Estimated by a model fitted to DFT

* α-Al2O3, Ca on the Al site paired with Li substituting for Al: ML-estimated HSE06 binding energy for Ca_Al(0) + Li_Al(0) → Ca_Al–Li_Al(0) 1.48 eV